Predictions of a model fitted to DFT for known or invented materials.

| Formula | Space group | Functional | Electrical resistivity at 300 K [micro-ohm cm] |
|---|---|---|---|
| TiV2GeC2 | I4mm | ML-DFT (r2SCAN) | 35.1 |